compound & space group & system & method & formation energy before geometry optimization [eV] \\
\hline
LaMo2Ge2 & I4/mmm & neutral Ge vacancy, Ge-rich & ML-r2SCAN & 3.46 \\
Ti₅Rh₆Cu & Immm & neutral V_Rh, rhodium-rich environment & ML-r2SCAN & 2.66 \\
RhTl & Pm3̄m & neutral V_Tl, thallium-rich environment & ML-r2SCAN & 1.01 \\
Y₆Co₁₃Zn₄ & Im3̄m & neutral V_Zn, zinc-rich environment & ML-r2SCAN & 1.87 \\
Li2MgSiTe3Se & Pna21 & neutral Mg vacancy, Mg-rich & ML-r2SCAN+rVV10 & 4.42 \\
AgCd₂FeTe₄ & Pmn2₁ & neutral V_Fe, iron-rich environment & ML-r2SCAN & 1.69 \\
YRh₃Si₂ & P6/mmm & neutral V_Rh, rhodium-rich environment & ML-r2SCAN & 2.82 \\
Ba2FeB6O12 & R-3 & neutral O vacancy, O-rich & ML-r2SCAN & 6.7 \\
BaCa₄O₇ & C2/c & neutral V_O, oxygen-rich environment & ML-r2SCAN & 1.58 \\
BaY₂Te₄ & Pnma & neutral V_Ba, barium-rich environment & ML-r2SCAN+rVV10 & 6.0 \\
CoO₄ & Pnnm & neutral V_O, oxygen-rich environment & ML-r2SCAN & 1.07 \\
TlPt₂S₃ & P3̄m1 & neutral V_S, sulfur-rich environment & ML-r2SCAN & 2.92 \\
Y3Ru4P12 & Cmce & neutral Y vacancy, Y-rich & ML-r2SCAN & 5.09 \\
AlIn₂ & Fddd & neutral V_Al, aluminum-rich environment & ML-r2SCAN & 0.469 \\
Zr₃HfN₄ & R3̄m & neutral V_N, nitrogen-rich environment & ML-r2SCAN & 3.50 \\
Ba₃B₆S₁₁F₂ & P2₁ & neutral V_S, sulfur-rich environment & ML-r2SCAN & 3.72 \\